| Formula | Symmetry | Case | Method | Remark | Result |
|---|---|---|---|---|---|
| SrPd3Al5 | #63 | - | ML-r2SCAN | - | density of states at the Fermi level 0.360 per eV per atom |
| CrCoF6 | #148 | - | ML-r2SCAN+U | - | density ρ 4.11 g/cm³ |
| Ruddlesden-Popper Ba3Zr2S7 | #139 | (001) face | ML-r2SCAN+rVV10 | - | occupied surface-state energy relative to the VBM 0.250 eV |
| CoSb2Te5 | #164 | - | ML-r2SCAN+rVV10 | - | elastic constant C12 32 GPa |
| SrNbSi2O8 | #164 | - | ML-r2SCAN+U | - | elastic constant C11 194 GPa |
| sodium zirconium oxide | #198 | - | ML-r2SCAN | - | cohesive energy E_c 5.45 eV per atom |
| Ni2(TeO3)F2 | #62 | - | ML-r2SCAN+U shifted to the HSE06 gap | - | energy at which direct absorption first reaches 10 per micrometre 5.21 eV |
| amorphous Si43Sr32Al25 oxide | - | - | ML-r2SCAN with HSE06's shift | a learned potential made the glass; this method failed a lab check | refractive index at 633 nm 1.605 |
| Ho2BeO4 | #12 | - | ML-r2SCAN | - | binding energy of the electron polaron 182 meV |
| BeZn2(AsO4)2 | P21/c | - | ML-r2SCAN | - | transverse sound velocity 2.80 km/s |
| CsSb(AsO4)2 | #147 | - | ML-r2SCAN | - | highest zone-centre LO frequency 980 1/cm |
| CaThO3 | #62 | at 300 K | ML-r2SCAN | - | cutoff frequency for 50% of the phonon heat transport 50.3 1/cm |
| SrSc2InN | #174 | - | ML-r2SCAN | - | Poisson's ratio 0.224 |
| Cd4Sc3S8 | C2/m | - | ML-r2SCAN | - | visible light transmittance of a 10 nm film 80.4 % |
| LuMnH2Ru3 | #183 | - | ML-r2SCAN | - | J_s 0.007 T |
| NiPd2Cu | #139 | - | ML-r2SCAN | - | localized surface plasmon resonance quality factor −ε_1/ε_2 at 633 nm 0.62 |
| Mg3Sc3V2C8 | Pm-3m | - | ML-r2SCAN | - | cohesive energy E_c 5.75 eV per atom |
| YTiSb2 | #166 | - | ML-r2SCAN+rVV10 | - | Θ_D 295 K |
| Ru(0001) on SnO2(110) (rutile structure) | - | - | ML-r2SCAN+rVV10 | this method failed a lab check | θ_c 112 ° |
| Rb3Na9(BO3)4 | #8 | - | ML-r2SCAN | - | cohesive energy E_c 4.62 eV per atom |
| La4V2CoPd6Rh2 | #44 | - | ML-r2SCAN | - | absorptive part of the interband relative permittivity at 1 eV 35.4 |
| Ti2SbSe6 | #12 | - | ML-r2SCAN+rVV10 | - | binding energy per atom relative to free atoms (SOC included) 4.04 eV per atom |
| CaCo3Sn2 | #12 | - | ML-r2SCAN | - | absorptive part of the interband relative permittivity at 2 eV 16.1 |
| KLiThOF4 | #2 | - | ML-DD-r2SCANH with spin-orbit coupling | - | lowest direct band-to-band transition energy minus band gap in DD-r2SCANH 0.027 eV |